Rough figures, taken from calculations and perturbed at random

We ran approximate HSE06 on a complex of a Cl_C substitution and Ga substituting for Si in 4H-SiC and found that its stabilization energy of the pair in Cl_C(+1) + Ga_Si(-1) → Cl_C–Ga_Si(0) is 1.18 eV. When the boron vacancy paired with the nitrogen vacancy in h-BN is calculated with approximate HSE06 (remark: the host may rearrange around v_B–v_N(-2)), the transition level above valence band (-1/-2) is 3.89 eV.